# Estimates from a network trained on simulations for possibly hypothetical materials

amorphous Se-Te-Ge-Sb (26 at.% Te, 21 at.% Ge and 8 at.% Sb, balance Se) by ML-r2SCAN with HSE06's shift (remark: a learned potential made the glass; this method failed a lab check) -> estimated optical gap E_opt from Tauc extrapolation 1.09 eV
two-layer AlSiTe₃ by ML-r2SCAN+rVV10 (remark: this method failed a lab check) -> work of adhesion (Wad) 0.246 J/m²
Al₂C₇Sc₂Ti₄ [R-3m, No. 166] by ML-r2SCAN -> bulk elastic modulus 203 GPa
amorphous Ti36Te46S18 by ML-r2SCAN with HSE06's shift (remark: a learned potential made the glass; this method failed a lab check) -> estimated optical gap E_opt from Tauc extrapolation 1.34 eV
MgSnTaS6 [P312], (0001) surface by ML-PBEsol -> surface energy σ 0.07 J/m²
amorphous Se-Sb-Te (30 at.% Sb and 17 at.% Te, balance Se) by ML-r2SCAN+rVV10 (remark: a learned potential made the glass) -> ΔE_form -0.09 eV atom⁻¹
interface of Ga₀.₅Al₀.₅As with Ga₀.₁₂₅Al₀.₈₇₅Sb, pseudomorphic on GaP₀.₀₆₂₅Sb₀.₉₃₇₅(001) by ML-HSE06+SOC (remark: this method failed a lab check) -> hole barrier from Al₀.₅Ga₀.₅As into Al₀.₈₇₅Ga₀.₁₂₅Sb -0.26 eV
Mg₂STe [Pna2₁, No. 33], Mg_S center, at the defect's most favorable μ limit by ML-r2SCAN+rVV10 with HSE06 band edges (remark: further charges may be stable) -> formation energy (EF = Eg/2) 2.21 eV